| Crystal | Symmetry | Case | Theory | Result |
|---|---|---|---|---|
| Ba2MgI6 | P3_2, No. 145 | - | ML-DFT-r2SCAN | r2SCAN-calculated gap in the absence of spin-orbit effects 3.7 eV |
| As2Se5 | P2_1/c, No. 14 | - | ML-DFT-HSE06 | volume per atom 32 Å³ per atom |
| Sr6HgSn(BO3)6 | R-3, No. 148 | at 300 K | ML-DFT-r2SCAN | κL 1.4 W m-1 K-1 |
| YBa3Pt12 | P4/mmm, No. 123 | - | ML-DFT-r2SCAN | minimum unscreened plasma energy over polarizations 2.6 eV |